Machine-learning estimates, not calculations

Calculations on Sr(111) on SnO2(110) (rutile structure) with estimated r²SCAN+rVV10 (remark: this method failed a lab check: a work of adhesion's change between two substrates) yield an interfacial cleavage energy of 2.54 J/m2.
With estimated r²SCAN+rVV10, we obtain for a Pu2C3-type Y2C3(100)/orthorhombic LaAsTe(001) junction (remark: this method failed a lab check: work of separation) a work of separation (WoS) of 1.74 J/m2.
Calculations on an AlB2-type YbSi2(11-20)/hexagonal Zr5Al3C(0001) junction with estimated r²SCAN+rVV10 yield a work of separation (WoS) of 2.85 J/m2.
Calculations on Cmcm VB(010) on P6/mmm MgB2(10-10) with estimated r²SCAN+rVV10 yield a work of separation (WoS) of 7.48 J/m2.
Calculations on a hexagonal Re(0001)/hexagonal MgTe(10-10) junction with estimated r²SCAN+rVV10 (remark: this method failed a lab check: work of separation) yield a work of separation (WoS) of 1.35 J/m2.
Calculations on AgMg(110) on B-ended Ta2B(001) (CuAl2 structure) with estimated r²SCAN+rVV10 (remark: this method has passed no lab check, and failed one on pairs that react) yield an interfacial cleavage energy of 2.62 J/m2.
Calculations on a cubic Pd3Sn(100)/rhombohedral Ca2AsI(10-14) junction with estimated r²SCAN+rVV10 (remark: this method failed a lab check: work of separation) yield a work of separation (WoS) of 1.71 J/m2.
Calculations on a tetragonal Bi2O2Se(103)/mullite-type Bi2Al4O9(100) junction with estimated r²SCAN+rVV10 yield a work of separation (WoS) of 0.37 J/m2.
With estimated r²SCAN+rVV10, we obtain for a SiO2(100) [I-42d]/cubic SrTe(100) junction a work of separation (WoS) of 1.33 J/m2.
With estimated r²SCAN+rVV10, we obtain for a tetragonal HfO2(001)/cubic CsAu(110) junction a work of separation (WoS) of 0.59 J/m2.
Calculations on a rock-salt ThP(100)/tetragonal Pt3Ge(101) junction with estimated r²SCAN+rVV10 yield a work of separation (WoS) of 2.75 J/m2.
Calculations on a cubic LaRh2(111)/orthorhombic CaAg(010) junction with estimated r²SCAN+rVV10 yield a work of separation (WoS) of 1.86 J/m2.
With estimated r²SCAN+rVV10, we obtain for a bcc Nb(100)/D022 NbGa3(101) junction a work of separation (WoS) of 3.94 J/m2.
Calculations on P63/mmc PtSn(10-10) on 4H SiC(11-20) with estimated r²SCAN+rVV10 (remark: this method failed a lab check: work of separation) yield a work of separation (WoS) of 1.77 J/m2.
Calculations on a bcc K(110)/orthorhombic CaTiO3(010) junction with estimated r²SCAN+rVV10 (remark: this method failed a lab check: work of separation) yield a work of separation (WoS) of 1 J/m2.
With estimated r²SCAN+rVV10, we obtain for a fcc Rh(110)/rhombohedral In6WO12(11-20) junction (remark: this method failed a lab check: work of separation) a work of separation (WoS) of 1.93 J/m2.
With estimated r²SCAN+rVV10, we obtain for Pm-3m ScPt(111) on Pm-3m ScRh3(100) a work of separation (WoS) of 3.81 J/m2.
With estimated r²SCAN+rVV10, we obtain for the Ce(001)/TiO2-terminated cubic perovskite-structured SrTiO3(001) interface (remark: this method failed a lab check: a work of adhesion's change between two substrates) an interfacial cleavage energy of 2.46 J/m2.
With estimated r²SCAN+rVV10, we obtain for P4/mmm MnGa(001) on P63/mmc TaS2(0001) a work of separation (WoS) of 2.37 J/m2.
Calculations on a chalcopyrite MgGeP2(110)/tetragonal MgSiAs2(110) junction with estimated r²SCAN+rVV10 yield a work of separation (WoS) of 1.7 J/m2.
With estimated r²SCAN+rVV10, we obtain for I41md TaP(001) on P63/mmc Cd(10-11) a work of separation (WoS) of 2.84 J/m2.
Calculations on Pm-3m ScF3(110) on P-3m1 CaMg2Bi2(0001) with estimated r²SCAN+rVV10 yield a work of separation (WoS) of 0.61 J/m2.
With estimated r²SCAN+rVV10, we obtain for a fcc Pd(111)/cubic ScPt3(100) junction a work of separation (WoS) of 4.21 J/m2.
With estimated r²SCAN+rVV10, we obtain for a tetragonal SnO2(100)/α-GaGeTe(0001) junction a work of separation (WoS) of 0.31 J/m2.
With estimated r²SCAN+rVV10, we obtain for a CsCl-type NdCd(110)/trigonal GeO2(10-10) junction (remark: this method failed a lab check: work of separation) a work of separation (WoS) of 3.24 J/m2.
With estimated r²SCAN+rVV10, we obtain for Fm-3m Au(111) on P63/mmc ScAl3C3(0001) (remark: this method failed a lab check: work of separation) a work of separation (WoS) of 1.85 J/m2.
With estimated r²SCAN+rVV10, we obtain for a hexagonal Sc5Si3(10-10)/cubic YPd3(110) junction a work of separation (WoS) of 3.91 J/m2.
With estimated r²SCAN+rVV10, we obtain for a tetragonal WSi2(110)/WC-type MoP(10-10) junction a work of separation (WoS) of 2.52 J/m2.
Calculations on an orthorhombic HfSi(210)/rhombohedral Ga2O3(01-12) junction with estimated r²SCAN+rVV10 (remark: this method failed a lab check: work of separation) yield a work of separation (WoS) of 2.09 J/m2.
Calculations on a pyrite-type PdSb2(100)/antifluorite Mg2Si(110) junction with estimated r²SCAN+rVV10 (remark: this method failed a lab check: work of separation) yield a work of separation (WoS) of 1.23 J/m2.
Calculations on a cubic TiC(100)/cubic LaPt2(110) junction with estimated r²SCAN+rVV10 yield a work of separation (WoS) of 2.69 J/m2.
With estimated r²SCAN+rVV10, we obtain for a tetragonal FeNi(101)/zinc-blende AlSb(111)A junction (remark: this method failed a lab check: work of separation) a work of separation (WoS) of 2.09 J/m2.